Surrogate-model predictions

ML-estimated r2SCAN+rVV10 run on hexagonal La(0001)/Hf5Si3(0001) stack finished: work of separation = 2.65 J/m²
ML-estimated r2SCAN+rVV10 run on P-6m2 LiPd(10-10) on Pnma SrSnO3(001) (remark: this method failed a lab check: work of separation) finished: work of separation = 1.77 J/m²
ML-estimated r2SCAN+rVV10 run on WSi2(101)/TbAs(100) stack finished: work of separation = 1.73 J/m²
ML-estimated r2SCAN+rVV10 run on GaP(111)A/Mg3Sb2(0001) stack finished: work of separation = 1.18 J/m²
ML-estimated r2SCAN+rVV10 run on V2GaC(0001)/IrF3(0001) stack (remark: this method failed a lab check: work of separation) finished: work of separation = 4.66 J/m²
ML-estimated r2SCAN+rVV10 run on Ti5Si4(100)/Pt2Si(101) stack finished: work of separation = 3.73 J/m²
ML-estimated r2SCAN+rVV10 run on TiGe2(010)/BiTaO4(010) stack (remark: this method failed a lab check: work of separation) finished: work of separation = 0.55 J/m²
ML-estimated r2SCAN+rVV10 run on Al(110)/SrMoO4(101) stack (remark: this method failed a lab check: work of separation) finished: work of separation = 0.59 J/m²
ML-estimated r2SCAN+rVV10 run on Ir(111) on top of N-terminated tungsten carbide-type TaN(0001) (remark: this method has passed no lab check, and failed one on pairs that react) finished: work of separation = 2.52 J/m²
ML-estimated r2SCAN+rVV10 run on hexagonal YSi2(11-20)/Ir3Si4(100) stack finished: work of separation = 2.46 J/m²
ML-estimated r2SCAN+rVV10 run on BaNbO3(111)/LaOF(100) stack (remark: this method failed a lab check: work of separation) finished: work of separation = 1.09 J/m²
ML-estimated r2SCAN+rVV10 run on Pnma Cr3C2(101) on P63/mmc V2AlC(10-10) finished: work of separation = 4.81 J/m²